Surrogate-model predictions

Task: estimate the surrogate HSE06 result for the F-C pair (Fᵢ–Cᵢ) in ZrSiO₄ [#141].
Answer: binding energy of the complex ((Cᵢ-Fᵢ) (q = 0) from Cᵢ (q = +1) + Fᵢ (q = -1), positive means attraction) 1.26 eV

Q: What does estimated r2SCAN give for vanadium migration by the interstitial mechanism in InGaZnO4 [P2/m] (ordered crystalline, charge +2)?
A: The migration barrier is 1.12 eV.